Estimates from a network trained on simulations for known or invented materials

| crystal | theory | remark | hole barrier from the first layer into the second [eV] |
|---|---|---|---|
| Pb0.5Ba0.5HfO3/Y0.5La0.5ScO3 heterostructure (substrate: CaHfO3(001)) | an ML model of a dielectric-dependent hybrid + spin-orbit coupling | this method failed a lab check | 0.45 |
| strontium hafnate/PbHf0.25Zr0.75O3 heterostructure (substrate: SrHfO3(001)) | an ML model of a dielectric-dependent hybrid + spin-orbit coupling | this method failed a lab check | -1.25 |
| β-Ga1.5Al0.5O3/β-Al0.25In0.25Ga1.5O3 heterostructure (substrate: β-Al1.25In0.25Ga0.5O3(001)) | an ML model of a dielectric-dependent hybrid + spin-orbit coupling | this method failed a lab check | -0.02 |
| NaTaO3/LaIn0.25Y0.75O3 on GdScO3(001) | an ML model of a dielectric-dependent hybrid + spin-orbit coupling | this method failed a lab check | -0.13 |